Values estimated by a neural network (not first-principles results).

With ML-DFT (r2SCAN), we obtain for the Si impurity in Pd at T = 850 K a free energy of solute segregation to grain boundaries of -0.92 eV.

Calculations on the Sn impurity in W at T = 400 K with ML-DFT (r2SCAN) yield a free energy of solute segregation to grain boundaries of -1.54 eV.